formula	method	electron injection barrier [eV]
Ir(001) on YTaO4(−111) (M′-fergusonite structure)	ML-r2SCAN+rVV10 with HSE06 band edges	2.42
Pb(111) on ScPO4(100) (zircon structure)	ML-r2SCAN+rVV10 with HSE06 band edges	1.73
Sb (0001) deposited on Al$_{2}$O$_{3}$ (11$\bar{2}$0) (corundum structure)	ML-r2SCAN+rVV10 with HSE06 band edges	3.26
V (110) deposited on ZnWO$_{4}$ (010) (wolframite type)	ML-r2SCAN+rVV10 with HSE06 band edges	0.43